ML-r2SCAN+rVV10 predicts that a CeCuTe2(100) slab (P2/m) has a surface energy σ of 0.51 J/m^2.

ML-DFT-r2SCAN predicts that a Mg2PtAg(331) slab (Fm-3m) has a work function of 3.95 eV.

ML-DFT-HSE06 predicts that interstitial Cu in In4Sn3O12 (P1) (remark: further charges may be stable) has a donor level (+1/0) above E_v of 2.78 eV.

ML-DFT-r2SCAN predicts that a Ni8ZnSi2(010) slab (Immm) has a surface energy σ of 2.18 J/m^2.